formula	symmetry	functional	result
Mg$_{2}$Zr$_{2}$Fe$_{2}$CoPt	Amm2	ML-r2SCAN meta-GGA	reflectance (dip in reflectance) 49.8 %
La$_{4}$V$_{2}$O$_{11}$	P$\bar{1}$	ML-r2SCAN+U	estimated least direct gap 3.28 eV
Sc$_{2}$Li$_{7}$Si	P$\bar{4}$m2	ML-r2SCAN meta-GGA	absorption of a small sphere in water (400 to 700 nm) 32.2 μm²/μm³
KV$_{3}$O$_{6}$(SeO$_{3}$)$_{2}$	P6$_{3}$	ML-r2SCAN meta-GGA	mean sound speed 2.77 km/s